{"compound": "Pb5As3O9Cl", "space_group": "P6_3/m", "method": "ML-DFT-r2SCAN", "average electron effective mass [m0]": 0.73}
{"compound": "V(110)/NbB(010) interface", "method": "ML-r2SCAN+rVV10", "remark": "this method failed a lab check", "work of separation (WoS) [J/m^2]": 4.90}
{"compound": "Tb2FeCo3", "space_group": "R-3m", "system": "(10-14) surface", "method": "ML-DFT-r2SCAN", "workfunction [eV]": 3.17}
{"compound": "Sb2CoP", "space_group": "P2_1/m", "method": "ML-DFT-PBEsol", "E_form [eV/atom]": -0.21}